{"compound": "NaCl(110) (Fm-3m) on CsICl2(01-12) (R-3m)", "method": "ML-r2SCAN+rVV10", "remark": "this method failed a lab check", "work of separation (WoS) [J/m²]": 0.2}
{"compound": "I-42d CuGaS2(101) on Imm2 Cu2SnTe3(010)", "method": "ML-r2SCAN+rVV10", "remark": "this method failed a lab check", "work of separation (WoS) [J/m²]": 0.5}
{"compound": "CuS2(100) (Pa-3) on GaAs(110) (F-43m)", "method": "ML-r2SCAN+rVV10", "remark": "this method failed a lab check", "work of separation (WoS) [J/m²]": 0.6}
{"compound": "F-43m SiGe(110) on C2/m In2Ge2O7(010)", "method": "ML-r2SCAN+rVV10", "remark": "this method failed a lab check", "work of separation (WoS) [J/m²]": 2.0}
{"compound": "WN(0001) (P-6m2) on PtSe2(0001) (P-3m1)", "method": "ML-r2SCAN+rVV10", "remark": "this method failed a lab check", "work of separation (WoS) [J/m²]": 2.3}
{"compound": "BaAu2O4(112) (I41/a) on NbIr3(100) (Pm-3m)", "method": "ML-r2SCAN+rVV10", "remark": "this method failed a lab check", "work of separation (WoS) [J/m²]": 4.7}
{"compound": "SnS2(0001) (P-3m1) on Sb2Se3(100) (Pnma)", "method": "ML-r2SCAN+rVV10", "remark": "this method failed a lab check", "work of separation (WoS) [J/m²]": 0.2}
{"compound": "C2/c BiVO4(010) on Pm-3m Ni3Ge(100)", "method": "ML-r2SCAN+rVV10", "remark": "this method failed a lab check", "work of separation (WoS) [J/m²]": 2.1}
{"compound": "Pt2Si(112) (I4/mmm) on CdGeAs2(110) (I-42d)", "method": "ML-r2SCAN+rVV10", "remark": "this method failed a lab check", "work of separation (WoS) [J/m²]": 1.7}
{"compound": "La(0001) (P63/mmc) on Zr2Se(010) (Pnnm)", "method": "ML-r2SCAN+rVV10", "remark": "this method failed a lab check", "work of separation (WoS) [J/m²]": 2.2}
{"compound": "ZrS(001) (P4/nmm) on SiC(110) (F-43m)", "method": "ML-r2SCAN+rVV10", "remark": "this method failed a lab check", "work of separation (WoS) [J/m²]": 1.6}
{"compound": "Au(111) (Fm-3m) on Th(100) (Fm-3m)", "method": "ML-r2SCAN+rVV10", "remark": "this method failed a lab check", "work of separation (WoS) [J/m²]": 3.3}
{"compound": "Sr2TiO4(001) (I4/mmm) on Al2O3(0001) (R-3c)", "method": "ML-r2SCAN+rVV10", "remark": "this method failed a lab check", "work of separation (WoS) [J/m²]": 2.2}
{"compound": "Pnma Ni2Si(001) on I41/a SrWO4(001)", "method": "ML-r2SCAN+rVV10", "remark": "this method failed a lab check", "work of separation (WoS) [J/m²]": 0.9}
{"compound": "LaPd3(100) (Pm-3m) on CoPt(101) (P4/mmm), fit 2", "method": "ML-r2SCAN+rVV10", "remark": "this method failed a lab check", "work of separation (WoS) [J/m²]": 3.6}
{"compound": "TiC(100) (Fm-3m) on BaZrO3(100) (P4mm)", "method": "ML-r2SCAN+rVV10", "remark": "this method failed a lab check", "work of separation (WoS) [J/m²]": 1.9}
{"compound": "TmIn3(100) (Pm-3m) on Sr4As2O(001) (I4/mmm)", "method": "ML-r2SCAN+rVV10", "remark": "this method failed a lab check", "work of separation (WoS) [J/m²]": 1.0}
{"compound": "MgO2H2(0001) (P-3m1) on InP(100) (F-43m), fit 2", "method": "ML-r2SCAN+rVV10", "remark": "this method failed a lab check", "work of separation (WoS) [J/m²]": 0.5}
{"compound": "MoO2(10-1) (P21/c) on Mo(110) (Im-3m)", "method": "ML-r2SCAN+rVV10", "remark": "this method failed a lab check", "work of separation (WoS) [J/m²]": 3.4}
{"compound": "P4/nmm Ba2OTe(001) on Pnma Sb2Se3(100)", "method": "ML-r2SCAN+rVV10", "remark": "this method failed a lab check", "work of separation (WoS) [J/m²]": 0.3}
{"compound": "Ru(0001) (P63/mmc) on AlP(110) (F-43m)", "method": "ML-r2SCAN+rVV10", "remark": "this method failed a lab check", "work of separation (WoS) [J/m²]": 2.9}
{"compound": "MnPt(110) (P4/mmm) on SrTiO3(100) (Pm-3m)", "method": "ML-r2SCAN+rVV10", "remark": "this method failed a lab check", "work of separation (WoS) [J/m²]": 1.9}
{"compound": "TaIr3(100) (Pm-3m) on Cs2S(100) (Pnma)", "method": "ML-r2SCAN+rVV10", "remark": "this method failed a lab check", "work of separation (WoS) [J/m²]": 0.7}
{"compound": "Sn(110) (I41/amd) on SrNiF6(10-10) (R-3m)", "method": "ML-r2SCAN+rVV10", "remark": "this method failed a lab check", "work of separation (WoS) [J/m²]": 2.2}